Estimated by a model fitted to DFT

Q: What does estimated HSE06 give for B substituting for Si next to Cl on the C site in 3C-SiC?
A: The binding energy for E_F pinned at mid-gap is 3.07 eV.

Q: What does estimated HSE06 give for a complex of Y in place of one Hf atom and a Zn_Si substitution in hafnon (HfSiO4)?
A: The binding energy (positive if they attract) (Fermi level at mid-gap) is -0.76 eV.

Task: estimate the estimated HSE06 result for an empty Si lattice site and the Be_Si substitutional defect side by side in α-quartz SiO2 in P3221.
Answer: binding energy with the Fermi level at mid-gap 1.24 eV

Task: estimate the surrogate HSE06 result for a complex of the Hf-on-Cu substitution and Na on the Cu sublattice at nearest-neighbour separation in cuprite Cu2O.
Answer: neutral-state association energy 0.21 eV

Q: What does ML-predicted HSE06 give for the Be interstitial as a nearest neighbour of an empty O lattice site in α-Al2O3 in R-3c?
A: The charge-conserving binding energy for v_O(-2) + Be_i(0) → v_O–Be_i(-2) is 2.35 eV.

Task: estimate the ML-predicted HSE06 result for P replacing a Ge atom paired with Sn at a Si site in zinc-blende SiGe (an ordered alloy).
Answer: energy lowering upon pairing, P_Ge(+1) + Sn_Si(0) + e⁻ → P_Ge–Sn_Si(0) 0.29 eV

Task: estimate the ML-predicted HSE06 result for substitutional F on the As site adjacent to the V_As defect in zinc-blende GaAs in F-43m.
Answer: reaction energy gain for F_As(0) + v_As(-1) → F_As–v_As(-1) 0.97 eV

Task: estimate the ML-predicted HSE06 result for one Ga atom in place of a host Sb atom in the first coordination shell of the Re-on-Ga substitution in zinc-blende GaSb in F-43m.
Answer: energy gain upon Ga_Sb(-2) + Re_Ga(+1) → Ga_Sb–Re_Ga(-1) 0.92 eV

Q: What does ML-estimated HSE06 give for the complex formed by vanadium in an interstitial position and lanthanum substituting for gallium in hexagonal gallium(III) nitride?
A: The association energy for Fermi level at the conduction band minimum (> 0 is attractive) is 0.45 eV.

Q: What does ML-estimated HSE06 give for a nearest-neighbor pair of tungsten at a zirconium site and germanium on the silicon site in zircon, ZrSiO4?
A: The binding energy (positive if they attract) (Ge_Si(0) + W_Zr(+2) → Ge_Si–W_Zr(+2)) is 0.14 eV.

Task: estimate the surrogate HSE06 result for a F interstitial beside a Nb_W substitution in bulk 2H-WSe2.
Answer: binding energy for Nb_W(-1) + F_i(-1) + h⁺ → Nb_W–F_i(-1) 0.01 eV

Task: estimate the ML-predicted HSE06 result for the nearest-neighbour configuration of one As atom in place of a host Hf atom and Zr substituting for Hf in monoclinic HfO2.
Answer: neutral binding energy 0.03 eV

Q: What does ML-predicted HSE06 give for the Si_As-Ta_B complex in zinc-blende BAs?
A: The fixed-charge binding energy (q = +1) is 1.21 eV.

Q: What does surrogate HSE06 give for the Zr_i defect immediately neighbouring one Co atom in an interstitial position in monoclinic ZrO2?
A: The binding energy (Fermi level at the host's own trapped hole's level) is -2.11 eV.

Q: What does estimated HSE06 give for the nearest-neighbour pair of Na substituting for Zr and substitutional Ge on the Zr site in HfZrO4 in Pc (an ordered alloy)?
A: The stabilization energy of the pair in Ge_Zr(0) + Na_Zr(-1) → Ge_Zr–Na_Zr(-1) is 0.87 eV.

Q: What does surrogate HSE06 give for the Zn_La substitutional defect directly beside Ca occupying one Al site in rhombohedral LaAlO3?
A: The binding energy (positive if they attract) (Ca_Al(-1) + Zn_La(-3) → Ca_Al–Zn_La(-4)) is -0.05 eV.